Surrogate-model predictions

When a lithium interstitial next to a lithium atom at an interstitial site in monoclinic HfO2 (P21/c) is calculated with ML-estimated HSE06, the binding energy of the complex formed via Li_i(-1) + Li_i(+1) → Li_i–Li_i(0) is 0.75 eV. When F on O's site next to Na on Al's site in sapphire (Al2O3) is calculated with ML-predicted HSE06, the binding energy (positive if they attract) (F_O(+1) + Na_Al(0) → F_O–Na_Al(+1)) is 0.96 eV. We ran ML-predicted hybrid DFT (HSE06) on C on Si's site next to vanadium (V, which isn't a vacancy) on C's site in 4H-SiC (P63mc) (remark: shallow levels aren't counted) and found that its (1+/0) CTL below the CBM is 1.54 eV. When the interstitial Cr atom, q = +1 in AlN (P63mc) (wurtzite) is calculated with ML-predicted HSE06, the long-range migration barrier is 2.09 eV. When the Ag_Si-N_Si complex in silicon is calculated with surrogate HSE06, the binding energy for Ag_Si(0) + N_Si(+1) → Ag_Si–N_Si(+1) is 1.61 eV. We ran ML-HSE06 on one Hf atom in place of a host Ga atom paired with substitutional As on the N site at nearest-neighbour distance in wurtzite GaN (P63mc) and found that its defect-pair binding energy for As_N(+1) + Hf_Ga(+1) → As_N–Hf_Ga(+2) is -0.53 eV. We ran ML-HSE06 on a complex of C occupying one Zr site and the Ba_Zr substitutional defect at nearest-neighbour separation in monoclinic ZrO2 (P21/c) (remark: shallow levels aren't counted) and found that its +1/0 charge-state transition energy above the VBM is 0.67 eV. We ran ML-estimated HSE06 on the 1NN complex of a vacancy on the Si sublattice with one K atom in an interstitial position in alpha-quartz SiO2 (P3221) and found that its complex binding energy, v_Si(-2) + K_i(+1) → v_Si–K_i(-1) is 4.57 eV.